Surrogate-model predictions

surrogate r2SCAN+rVV10 run on PtCoO2 (01-12)/Y2BiO2 (001) stack finished: separation work = 3.1 J/m2
surrogate r2SCAN+rVV10 run on Pm-3n Mo3Si(110) on Fm-3m BaSe(100) (remark: this method failed a lab check: work of separation) finished: separation work = 1.4 J/m2
surrogate r2SCAN+rVV10 run on YIr2 (111)/RbLaO2 (10-14) stack (remark: this method failed a lab check: work of separation) finished: separation work = 1.1 J/m2
surrogate r2SCAN+rVV10 run on Mo (110)/lithium niobate-type LiTaO3 (10−10) interface (remark: this method failed a lab check: a work of adhesion's change between two substrates) finished: ideal work of separation (W_sep) = 1.7 J/m2
surrogate r2SCAN+rVV10 run on Sb2Te (0001)/ZrRh3 (110) stack finished: separation work = 2.9 J/m2
surrogate r2SCAN+rVV10 run on Al(001) on Ni2B(101) (CuAl2 structure) (remark: this method has passed no lab check, and failed one on pairs that react) finished: ideal work of separation (W_sep) = 4 J/m2
surrogate r2SCAN+rVV10 run on I4/mcm CuAl2(101) on Cmce FeSi2(110) (remark: this method failed a lab check: work of separation) finished: separation work = 2.9 J/m2
surrogate r2SCAN+rVV10 run on NiSi (001)/Ni3B (010) stack finished: separation work = 4.7 J/m2
surrogate r2SCAN+rVV10 run on polar orthorhombic ZrO2 (210)/CaCO3 (10-11) stack finished: separation work = 1.6 J/m2
surrogate r2SCAN+rVV10 run on I41/amd Sn(100) on Fm-3m TbAs(100) finished: separation work = 0.9 J/m2
surrogate r2SCAN+rVV10 run on Ti5Si4 (001)/CaBr2 (010) stack (remark: this method failed a lab check: work of separation) finished: separation work = 0.9 J/m2
surrogate r2SCAN+rVV10 run on NdHg (111)/Au (100) stack finished: separation work = 2.5 J/m2
surrogate r2SCAN+rVV10 run on TiSi2 (021) [Cmcm]/YGe3 (001) stack finished: separation work = 1.9 J/m2
surrogate r2SCAN+rVV10 run on PaN (111)/Ti2GaN (0001) stack finished: separation work = 3.7 J/m2
surrogate r2SCAN+rVV10 run on WN (10-12)/GaAs (100) stack (remark: this method failed a lab check: work of separation) finished: separation work = 3.2 J/m2
surrogate r2SCAN+rVV10 run on A15 W (100)/NdHg (110) stack finished: separation work = 3.1 J/m2
surrogate r2SCAN+rVV10 run on Co2MnSi (110)/BiTaO4 (010) stack (remark: this method failed a lab check: work of separation) finished: separation work = 0.7 J/m2
surrogate r2SCAN+rVV10 run on MgB2 (0001)/NbRuSb (110) stack (remark: this method failed a lab check: work of separation) finished: separation work = 3.9 J/m2
surrogate r2SCAN+rVV10 run on Co2MnGa (110)/MnF2 (110) stack (remark: this method failed a lab check: work of separation) finished: separation work = 0.9 J/m2
surrogate r2SCAN+rVV10 run on P63/mmc Zn(0001) on I41/a CaMoO4(112) (remark: this method failed a lab check: work of separation) finished: separation work = 0.5 J/m2
surrogate r2SCAN+rVV10 run on Fe4N (100)/KH (110) stack (remark: this method failed a lab check: work of separation) finished: separation work = 1.1 J/m2
surrogate r2SCAN+rVV10 run on TiAl3 (001)/HoMg (110) stack finished: separation work = 2.6 J/m2
surrogate r2SCAN+rVV10 run on Cs2S (001)/CaHBr (001) stack finished: separation work = 0.2 J/m2
surrogate r2SCAN+rVV10 run on LaPb3 (110)/Rb2PbCl6 (110) stack (remark: this method failed a lab check: work of separation) finished: separation work = 1.5 J/m2
surrogate r2SCAN+rVV10 run on hexagonal NbN (10-11)/cubic GeTe (111) stack (remark: this method failed a lab check: work of separation) finished: separation work = 2.4 J/m2
surrogate r2SCAN+rVV10 run on Cmce Ga(001) on C2/m As2Te3(001) (remark: this method failed a lab check: work of separation) finished: separation work = 0.5 J/m2
surrogate r2SCAN+rVV10 run on Ibam V6Si5(110) on P21/c MoO2(100) finished: separation work = 2.1 J/m2
surrogate r2SCAN+rVV10 run on monoclinic MoO2 (010)/Ni3Si (111) stack finished: separation work = 1.7 J/m2
surrogate r2SCAN+rVV10 run on P42/mnm MoO2(101) on Cmcm Y3Ge4(001) finished: separation work = 2.3 J/m2
surrogate r2SCAN+rVV10 run on Sc5Si3 (10-10)/LiC (101) stack (remark: this method failed a lab check: work of separation) finished: separation work = 1.5 J/m2
surrogate r2SCAN+rVV10 run on rhombohedral GeTe (11-20)/SrSe (100) stack finished: separation work = 0.4 J/m2
surrogate r2SCAN+rVV10 run on TmAu (111)/ThSe2 (101) stack (remark: this method failed a lab check: work of separation) finished: separation work = 1.7 J/m2